Machine-learning estimates, not calculations

surrogate r2SCAN+rVV10 predicts that Pnma TiB(101) on Pm-3n Nb3Te(110) has a work of interfacial separation of 4.9 J m-2.

surrogate r2SCAN+rVV10 gives a NbN(10-11) (P-6m2)/FeNi3(110) (Pm-3m) stack a work of interfacial separation of 3.9 J m-2.

surrogate r2SCAN+rVV10 gives a BaPd(010) (Cmcm)/Hf3Si2(100) (P4/mbm) stack a work of interfacial separation of 1.8 J m-2.

surrogate r2SCAN+rVV10 predicts that a FeB(210) (Pnma)/Ba2ZnN2(001) (I4/mmm) stack (remark: this method failed a lab check: work of separation) has a work of interfacial separation of 1 J m-2.